Surrogate-model predictions

According to ML-r2SCAN+rVV10, Pm-3m SrHg(110) on P213 PdGa(110) has a work of separation of 2.13 J/m2. At the ML-r2SCAN+rVV10 level, the AgMg(110)/zirconium silicate (101) interface (remark: this method failed a lab check: a work of adhesion's change between two substrates) shows a work of separation of 1.44 J/m2. According to ML-r2SCAN+rVV10, zirconium tritelluride (10-1) (P2₁/m)/TiIr₃(110) (Pm-3m) has a work of separation of 3.01 J/m2. At the ML-r2SCAN+rVV10 level, Y₃Ge₅(001) (Fdd2)/SrPd₂(100) (Fd-3m) shows a work of separation of 2.58 J/m2. According to ML-r2SCAN+rVV10, the strontium(001)/Si-ended pentamolybdenum trisilicide (110) interface (remark: this method has passed no lab check, and failed one on pairs that react) has a work of separation of 1.7 J/m2. According to ML-r2SCAN+rVV10, Pm-3m ThTe(110) on P-4m2 InGaP2(112) [zincblende (110)] (remark: this method failed a lab check: work of separation) has a work of separation of 1.58 J/m2. According to ML-r2SCAN+rVV10, P6/mmm BaAg5(0001) on P-3m1 CaMg2As2(0001) (remark: this method failed a lab check: work of separation) has a work of separation of 1.03 J/m2. According to ML-r2SCAN+rVV10, Cu₃Al(100) (Pmmn)/zinc selenide (110) (F-43m) (remark: this method failed a lab check: work of separation) has a work of separation of 0.9 J/m2.